Values estimated by a neural network for real and hypothetical materials (not first-principles results).

Calculations on a neutral Ti monovacancy in tetragonal TiMn2P (I4_1/amd) (Ti-rich conditions) with ML-r²SCAN yield a defect formation enthalpy ΔH_f of 2.8 eV.
Calculations on a neutral Ti monovacancy in cubic TiPd3 (Pm-3m) (Ti-rich conditions) with ML-r²SCAN yield a defect formation enthalpy ΔH_f of 2.2 eV.